## Sc2TeSe2 (Immm)
ML-HSE06+D3 results
density: 4.91 g/cm³